Estimated by a model fitted to DFT

monoclinic HfO2, Ta-on-Hf substitution immediately neighbouring the Li interstitial by estimated HSE06 -> neutral complex dissociation energy 0.82 eV
sinoite (Si2N2O), zinc at a silicon site beside substitutional aluminum on the silicon sublattice by ML-predicted HSE06 -> complex binding energy, Al_Si(-1) + Zn_Si(-1) → Al_Si–Zn_Si(-2) -0.4 eV
diamond, nearest-neighbor pair of the C vacancy and Pd in place of one C atom by ML-HSE06 -> pair binding energy (Pd_C(0) + v_C(-1) → Pd_C–v_C(-1)) 9.07 eV
4H-silicon carbide in P6$_3$mc, complex of a vacant silicon site and vanadium at an interstitial site by ML-estimated HSE06 -> binding energy (positive if they attract) (v_Si(0) + vanadium_i(+2) → v_Si–vanadium_i(+2)) 3.87 eV
α-quartz SiO2, first-neighbour pair formed by the Y_Si substitutional defect and one Te atom in place of a host O atom by surrogate HSE06 -> energy lowering upon pairing, Te_O(+2) + Y_Si(+1) → Te_O–Y_Si(+3) 4.6 eV
h-BN in P63/mmc, nearest-neighbor pair of a lithium interstitial and a silicon atom occupying a nitrogen site by surrogate HSE06 -> binding energy of the complex formed via Si_N(0) + Li_i(+1) → Si_N–Li_i(+1) 0.85 eV
wurtzite GaN in P63mc, first-neighbour pair formed by the F interstitial and Hf at a site normally held by Ga by ML-estimated HSE06 -> binding energy in the neutral charge state 3.55 eV
wurtzite AlN, C on N's site next to interstitial Fe by ML-predicted HSE06 -> fixed-charge binding energy (q = +1) 1.86 eV
litharge-type SnO, single Sn vacancy with Re occupying one Sn site as its nearest neighbour by estimated HSE06 -> energy released by the reaction Re_Sn(+3) + v_Sn(-2) → Re_Sn–v_Sn(+1) 1.72 eV
monoclinic ZrO2, substitutional Re on the Zr sublattice paired with a Te atom occupying an O site by ML-HSE06 -> binding energy, neutral complex from neutral partners 0.83 eV
Hf0.5Zr0.5O2 in hafnia's polar orthorhombic form, with Hf and Zr in alternate (001) planes, Cd at a Zr site beside Al replacing a Hf atom by ML-predicted HSE06 -> binding energy for Al_Hf(0) + Cd_Zr(-1) → Al_Hf–Cd_Zr(-1) 1.09 eV
θ-Al2O3, Ca on Al's site next to a vacancy of O by ML-predicted HSE06 -> binding energy (positive if they attract) (Ca_Al(-1) + v_O(+2) → Ca_Al–v_O(+1)) 2.12 eV